Estimates, from a fitted model

# ML-estimated characteristic Debye temperature [kelvins]; ML-estimated formation enthalpy [eV/atom]
BaRhTe2 180, -1.06
Ir2RuSn2 260, -0.20
ScPRh0.97Ru0.03 330, -1.36
Co3Nb 460, -0.15
Ge2Mo7 500, -0.16
CsHfNS (No. 62) 200, -1.59
CeCl8Mo6 230, -1.14
Re3Ge6.63Ca0.37 400, -0.09
CrErLi2 220, 0.09
Ti2Al0.85Sn0.15C 660, -0.75
LiTe (No. 221) 190, -0.83
BaGa3Ni 260, -0.49
B4W4Y 500, -0.40
Mg2CdS3 290, -1.37
Co2GeNi 370, -0.21
MnB2Mo1.8Au0.2 590, -0.40